Calculated results with some random noise added

{"compound": "4H-SiC", "system": "1NN complex of an empty Si lattice site with Ge at a site normally held by Si", "method": "approximate HSE06", "remark": "Ge_Si–v_Si can rearrange into a lower defect", "energy of the -1/-2 transition above the valence band top [eV]": 2.17}
{"compound": "hafnon, HfSiO4", "system": "one P atom in place of a host Si atom and a single Ti atom replacing Hf on neighbouring sites", "method": "approximate HSE06", "E(+1/0) − E_VBM [eV]": 3.5}